Compound & Method & Remark & Hole barrier from the first layer into the second [eV] \\
\hline
CaSnO$_{3}$/BaSnO$_{3}$ heterojunction, coherently strained to (001)-oriented SrZr$_{0.75}$Sn$_{0.25}$O$_{3}$ & an ML model of a dielectric-dependent hybrid + spin-orbit coupling & this method failed a lab check & -0.14 \\
PbHfO$_{3}$/Sr$_{0.5}$Pb$_{0.5}$SnO$_{3}$ heterojunction, coherently strained to (001)-oriented PbSnO$_{3}$ & an ML model of a dielectric-dependent hybrid + spin-orbit coupling & this method failed a lab check & 0.40 \\
La$_{0.5}$Y$_{0.5}$ScO$_{3}$/K$_{0.5}$Ag$_{0.5}$TaO$_{3}$ heterojunction, coherently strained to (001)-oriented CaZr$_{0.5}$Ge$_{0.5}$O$_{3}$ & an ML model of a dielectric-dependent hybrid + spin-orbit coupling & this method failed a lab check & -0.23 \\
β-Al$_{0.5}$In$_{0.5}$GaO$_{3}$/β-Al$_{0.25}$Ga$_{1.75}$O$_{3}$ heterojunction, coherently strained to (010)-oriented β-Al$_{1.5}$In$_{0.5}$O$_{3}$ & an ML model of a dielectric-dependent hybrid + spin-orbit coupling & this method failed a lab check & 0.20 \\
KNb$_{0.5}$Sb$_{0.5}$O$_{3}$/Ba$_{0.5}$Pb$_{0.5}$TiO$_{3}$ heterojunction, coherently strained to (001)-oriented AgTa$_{0.75}$Nb$_{0.25}$O$_{3}$ & an ML model of a dielectric-dependent hybrid + spin-orbit coupling & this method failed a lab check & -1.37 \\
β-Al$_{0.5}$In$_{0.5}$GaO$_{3}$/β-Al$_{0.5}$Ga$_{1.5}$O$_{3}$ heterojunction, coherently strained to (001)-oriented β-Al$_{1.5}$In$_{0.5}$O$_{3}$ & an ML model of a dielectric-dependent hybrid + spin-orbit coupling & this method failed a lab check & 0.19 \\
NaTa$_{0.5}$Sb$_{0.5}$O$_{3}$/SrTiO$_{3}$ heterojunction, coherently strained to (001)-oriented SrTiO$_{3}$ & an ML model of a dielectric-dependent hybrid + spin-orbit coupling & this method failed a lab check & -0.94 \\
Ba0.5Pb0.5Hf0.75Ti0.25O3/PbSn0.5Ti0.5O3 on LaScO3(001) & an ML model of a dielectric-dependent hybrid + spin-orbit coupling & this method failed a lab check & -0.21 \\
SrTiO$_{3}$/Sr$_{0.5}$Pb$_{0.5}$SnO$_{3}$ heterojunction, coherently strained to (001)-oriented LaAl$_{0.75}$Lu$_{0.25}$O$_{3}$ & an ML model of a dielectric-dependent hybrid + spin-orbit coupling & this method failed a lab check & -0.41 \\
BiInO$_{3}$/K$_{0.5}$Ag$_{0.5}$Ta$_{0.25}$Nb$_{0.75}$O$_{3}$ heterojunction, coherently strained to (001)-oriented PrScO$_{3}$ & an ML model of a dielectric-dependent hybrid + spin-orbit coupling & this method failed a lab check & 0.37 \\
LaGa$_{0.75}$Lu$_{0.25}$O$_{3}$/LaScO$_{3}$ heterojunction, coherently strained to (001)-oriented SrTiO$_{3}$ & an ML model of a dielectric-dependent hybrid + spin-orbit coupling & this method failed a lab check & 0.09 \\
KTaO$_{3}$/CaZrO$_{3}$ heterojunction, coherently strained to (001)-oriented KTaO$_{3}$ & an ML model of a dielectric-dependent hybrid + spin-orbit coupling & this method failed a lab check & 0.27 \\
β-AlIn$_{0.25}$Ga$_{0.75}$O$_{3}$/β-Al$_{1.25}$In$_{0.5}$Ga$_{0.25}$O$_{3}$ heterojunction, coherently strained to ($\bar{2}$01)-oriented β-Al$_{0.5}$Ga$_{1.5}$O$_{3}$ & an ML model of a dielectric-dependent hybrid + spin-orbit coupling & this method failed a lab check & -0.18 \\
Sr0.5Pb0.5Sn0.75Ti0.25O3/LaAl0.75Sc0.25O3 on PbHfO3(001) & an ML model of a dielectric-dependent hybrid + spin-orbit coupling & this method failed a lab check & 0.49 \\
KTa$_{0.75}$Sb$_{0.25}$O$_{3}$/YInO$_{3}$ heterojunction, coherently strained to (001)-oriented LaScO$_{3}$ & an ML model of a dielectric-dependent hybrid + spin-orbit coupling & this method failed a lab check & -0.29 \\
β-Al0.5Ga1.5O3/β-In0.5Sc1.5O3 on β-Ga2O3(010) & an ML model of a dielectric-dependent hybrid + spin-orbit coupling & this method failed a lab check & 0.07 \\
β-AlGaO$_{3}$/β-AlIn$_{0.5}$Ga$_{0.5}$O$_{3}$ heterojunction, coherently strained to ($\bar{2}$01)-oriented β-Al$_{0.25}$Ga$_{1.75}$O$_{3}$ & an ML model of a dielectric-dependent hybrid + spin-orbit coupling & this method failed a lab check & -0.44 \\
Ba$_{0.5}$Sr$_{0.5}$Hf$_{0.25}$Ge$_{0.75}$O$_{3}$/KNbO$_{3}$ heterojunction, coherently strained to (001)-oriented Ba$_{0.5}$Sr$_{0.5}$TiO$_{3}$ & an ML model of a dielectric-dependent hybrid + spin-orbit coupling & this method failed a lab check & 0.04 \\
β-Al$_{1.25}$Ga$_{0.75}$O$_{3}$/β-Al$_{0.75}$In$_{0.25}$GaO$_{3}$ heterojunction, coherently strained to (010)-oriented β-Al$_{1.25}$In$_{0.5}$Ga$_{0.25}$O$_{3}$ & an ML model of a dielectric-dependent hybrid + spin-orbit coupling & this method failed a lab check & -0.08 \\
β-Al0.25In0.5Ga1.25O3/β-Ga2O3 on β-Al0.25Ga1.75O3(010) & an ML model of a dielectric-dependent hybrid + spin-orbit coupling & this method failed a lab check & 0.18 \\
β-Al$_{0.75}$Ga$_{1.25}$O$_{3}$/β-Al$_{1.5}$Ga$_{0.5}$O$_{3}$ heterojunction, coherently strained to (010)-oriented β-In$_{0.25}$Ga$_{1.75}$O$_{3}$ & an ML model of a dielectric-dependent hybrid + spin-orbit coupling & this method failed a lab check & 0.17 \\
β-Al$_{1.5}$In$_{0.25}$Ga$_{0.25}$O$_{3}$/β-Al$_{0.75}$Ga$_{1.25}$O$_{3}$ heterojunction, coherently strained to ($\bar{2}$01)-oriented β-Al$_{0.75}$Ga$_{1.25}$O$_{3}$ & an ML model of a dielectric-dependent hybrid + spin-orbit coupling & this method failed a lab check & 0.01 \\
β-Al1.5In0.5O3/β-Ga2O3 on β-Al0.75Ga1.25O3(010) & an ML model of a dielectric-dependent hybrid + spin-orbit coupling & this method failed a lab check & -0.19 \\
β-Al0.75Ga1.25O3/β-Al1.5In0.5O3 on β-AlGaO3(010) & an ML model of a dielectric-dependent hybrid + spin-orbit coupling & this method failed a lab check & 0.24 \\